Estimates, from a fitted model

For each compound: ML-estimated thermal conductivity [W/(m K)]; ML-estimated highest zone-centre phonon frequency [THz]
Na2GeS3 is 1.61 13.1
Cs2BaFe2Ag2S6 is 0.87 11.8
Hf0.15Zr0.85CoSb is 12.1 7.78
As0.09N0.91 is 2.55 71.0
Sn0.11Pb0.89S is 1.02 3.72
NaBiSeO is 0.92 13.6
HoMnSCl2 is 1.69 10.4
KAg3(IrO3)2 is 2.10 20.2
RbSmCuO3 is 2.36 17.2
ReEu4O4 is 1.84 10.8
Ca3Rb3BGe3O12 is 1.52 30.3
Li3HoSb2 is 2.31 9.69
Ca9MnMo3O19 is 2.22 23.4
Cr18O49 is 4.42 30.9
Ba2AuTe7 is 0.475 5.07
Rb2Ir3AgI3Br9 is 0.50 7.11
ScKSb is 2.46 7.43
Ga1.38Sb0.62Se0.15 is 7.8 6.69
ZnInAlS4 is 2.57 13.3
CuNdSeO is 2.22 13.4
SrSbS is 1.27 8.34
Ag4Cr2PdO6 is 2.38 20.0
Li4Si5O12 (#143) is 4.78 33.6
Dy2W2O7 is 3.77 21.2
Nb0.09Hf0.91S2 is 5.5 10.3
FI is 1.21 12.4
Cs3Al2F6Cl3 is 1.10 18.8
Ba7I2F12 is 1.94 10.1
LiGd(MoO4)2 is 2.63 27.6
ErNi4P2 is 11.5 11.8
EuHfS3 is 1.50 10.6
K6TlSb4 is 0.63 5.32